Machine-learning estimates, not calculations

With surrogate hybrid DFT (HSE06), we obtain for Ga on Hf's site next to interstitial Co in HfZrO4 (Pc) (an ordered alloy) an Eb (Ga(Hf)⁰ + Coᵢ⁺⁴ ⇌ (Ga(Hf)–Coᵢ)⁺⁴, energy cost of separating the pair) of 1.1 eV.